{"compound": "CdHg₃Te₄", "space_group": "P-43m", "system": "oxygen interstitial", "method": "an ML model of the study of a defect (r2SCAN+rVV10, against HSE06's band edges)", "remark": "further charges may be stable", "defect formation energy at mid-gap under the most favorable growth conditions [eV]": 1.6}
{"compound": "SnMgNa₂S₄", "space_group": "I-42m", "system": "magnesium-on-tin antisite, at the allowed chemical potentials that minimize its formation energy", "method": "ML-r2SCAN with HSE06 band edges", "remark": "further charges may be stable", "formation energy with the Fermi level at midgap [eV]": 1.6}
{"compound": "CdAg₂SiSe₃S", "space_group": "Cm", "system": "tellurium substituting for sulfur", "method": "an ML model of the study of a defect (r2SCAN+rVV10, against HSE06's band edges)", "remark": "further charges may be stable", "defect formation energy at mid-gap under the most favorable growth conditions [eV]": 0.1}
{"compound": "Cu₃Dy₃P₄", "space_group": "I-43d", "system": "phosphorus vacancy, at the allowed chemical potentials that minimize its formation energy", "method": "ML-r2SCAN+rVV10 with HSE06 band edges", "remark": "further charges may be stable", "formation energy with the Fermi level at midgap [eV]": 2.4}
{"compound": "Cd₄TeSe₃", "space_group": "R3m", "system": "sulfur substituting for selenium, at the allowed chemical potentials that minimize its formation energy", "method": "ML-r2SCAN+rVV10 with HSE06 band edges", "remark": "further charges may be stable", "formation energy with the Fermi level at midgap [eV]": 0.1}
{"compound": "SnGe₇Te₈", "space_group": "R3m", "system": "samarium substituting for tellurium, at the allowed chemical potentials that minimize its formation energy", "method": "ML-r2SCAN+rVV10 with HSE06 band edges", "remark": "further charges may be stable", "formation energy with the Fermi level at midgap [eV]": 2.4}
{"compound": "MoZn₂O₅", "space_group": "P2₁2₁2₁", "system": "oxygen vacancy, at the allowed chemical potentials that minimize its formation energy", "method": "ML-r2SCAN with HSE06 band edges", "remark": "further charges may be stable", "formation energy with the Fermi level at midgap [eV]": 0.0}
{"compound": "ScYSe₃", "space_group": "C2/m", "system": "scandium vacancy, at the allowed chemical potentials that minimize its formation energy", "method": "ML-r2SCAN+rVV10 with HSE06 band edges", "remark": "further charges may be stable", "formation energy with the Fermi level at midgap [eV]": 1.8}